Estimated by a model fitted to DFT

Task: estimate the ML-predicted HSE06 result for B substituting for Hf paired with Mg at a site normally held by Si at nearest-neighbour distance in hafnon, HfSiO4.
Answer: stabilization energy of the pair in B_Hf(-1) + Mg_Si(0) → B_Hf–Mg_Si(-1) 1.96 eV